# Properties predicted by machine learning for possibly hypothetical materials (not simulated directly)

formula, theory, remark, valence offset (film less substrate) [eV]
strontium orthovanadate (011̄2) [R3̄m]/tin dioxide (100) [P4₂/mnm] heterointerface, ML-r2SCAN+rVV10 with HSE06 band edges, -, 0.35
magnesium orthosilicate (100) [Pnma]/MgAl₂Se₄(0001) [R3̄m] heterointerface, ML-r2SCAN+rVV10 with HSE06 band edges, -, -1.10
Pmc21 InGaN2(110) [wurtzite (10-10)] on R-3m RbPrSe2(10-11), ML-r2SCAN+rVV10 with HSE06 band edges, 4f levels left out, -0.11
yttrium oxyfluoride (0001) [R3̄m]/barium stannate (100) [Pm3̄m] heterointerface, ML-r2SCAN+rVV10 with HSE06 band edges, -, -0.42
F-43m BP(110) on P42/mnm TiO2(100), ML-r2SCAN+rVV10 with HSE06 band edges, -, 2.41
cuprous oxide (111) [Pn3̄m]/germanium(111) [Fd3̄m] heterointerface, ML-r2SCAN+rVV10 with HSE06 band edges, -, -1.05
silicon nitride (112̄0) [P6₃/m]/cadmium cyanamide (011̄2) [R3̄m] heterointerface, ML-r2SCAN+rVV10 with HSE06 band edges, -, -0.46
Fm-3m CsF(100) on Fd-3m ZnCr2O4(100), ML-r2SCAN+rVV10 with HSE06 band edges, -, -1.53
"cesium hexachloroplumbate(IV) (111) [Fm3̄m]/RbLaO₂(0001) [R3̄m] heterointerface, fit 4", ML-r2SCAN+rVV10 with HSE06 band edges, -, -1.59
Pnma YAlO3(100) on Fd-3m La2Hf2O7(110), ML-r2SCAN+rVV10 with HSE06 band edges, -, -0.78
I41/amd NbBO4(110) on Fm-3m NaCl(100), ML-r2SCAN+rVV10 with HSE06 band edges, -, -1.20
P-4m2 AlInAs2(001) [zincblende (100)] on Fm-3m K2Te(110), ML-r2SCAN+rVV10 with HSE06 band edges, -, 0.87
"Pmn21 Cu2ZnSiS4(010) on R-3 CaSnF6(11-20), fit 2", ML-r2SCAN+rVV10 with HSE06 band edges, -, 5.76
Pa-3 PtP2(100) on Fm-3m Cs2TeCl6(110), ML-r2SCAN+rVV10 with HSE06 band edges, -, 1.47
SrTiN₂(001) [P4/nmm]/cadmium silicon arsenide (110) [I4̄2d] heterointerface, ML-r2SCAN+rVV10 with HSE06 band edges, -, 0.03
germanium dioxide (101̄0) [P3₁21]/cesium chloride (110) [Pm3̄m] heterointerface, ML-r2SCAN+rVV10 with HSE06 band edges, -, -1.20
Ba₂ZrS₄(001) [I4/mmm]/Ba₃In₂O₆(001) [I4/mmm] heterointerface, ML-r2SCAN+rVV10 with HSE06 band edges, -, 0.79
F-43m ZnS(110) on Pna21 BeSiN2(100), ML-r2SCAN+rVV10 with HSE06 band edges, -, 0.98
P-3m1 MgI2(0001) on Pcca BiGaO3(010), ML-r2SCAN+rVV10 with HSE06 band edges, -, -1.52
cadmium oxide (100) [Fm3̄m]/rubidium sulfide (110) [Fm3̄m] heterointerface, ML-r2SCAN+rVV10 with HSE06 band edges, -, -0.36
Pm-3m SrTiO3(110) on P43212 Cu2Se(100), ML-r2SCAN+rVV10 with HSE06 band edges, -, -2.23
potassium tantalate (100) [Pm3̄m]/Bi₂MoO₆(110) [Pca2₁] heterointerface, ML-r2SCAN+rVV10 with HSE06 band edges, -, -0.33
I4/mcm RbN3(112) on P-3m1 MgO2H2(0001), ML-r2SCAN+rVV10 with HSE06 band edges, -, 1.02
hafnium oxide (110) [Fm3̄m]/lithium fluoride (100) [Fm3̄m] heterointerface, ML-r2SCAN+rVV10 with HSE06 band edges, -, 3.45
NaRhO₂(0001) [R3̄m]/strontium metaniobate (101) [P2₁/c] heterointerface, ML-r2SCAN+rVV10 with HSE06 band edges, -, 2.93
beryllium sulfide (110) [F4̄3m]/InGaO₃(0001) [P6₃/mmc] heterointerface, ML-r2SCAN+rVV10 with HSE06 band edges, -, 1.98
hafnium silicate (101) [I4₁/amd]/strontium yttrium oxide (100) [Pnma] heterointerface, ML-r2SCAN+rVV10 with HSE06 band edges, -, -0.68
potassium fluoride (100) [Fm3̄m]/zinc tungstate (010) [P2/c] heterointerface, ML-r2SCAN+rVV10 with HSE06 band edges, -, -1.41
lead telluride (110) [Fm3̄m]/lanthanum oxyfluoride (001) [P4/nmm] heterointerface, ML-r2SCAN+rVV10 with HSE06 band edges, -, 2.48
SrZn₂As₂(101̄1) [P3̄m1]/SiGe(110) [F4̄3m] heterointerface, ML-r2SCAN+rVV10 with HSE06 band edges, -, 0.00
"potassium niobate (100) [Amm2]/strontium disulfide (100) [I4/mcm] heterointerface, fit 2", ML-r2SCAN+rVV10 with HSE06 band edges, -, -2.91
lithium bromide (110) [Fm3̄m]/rubidium iodide (100) [Fm3̄m] heterointerface, ML-r2SCAN+rVV10 with HSE06 band edges, -, -0.72